Learned estimates of DFT results for materials that may not exist (not calculations)

## amorphous As41Si13Sb39Se7
ML-HSE06 results
remark: a learned potential made the glass
predicted band gap excluding tail states: 1.42 eV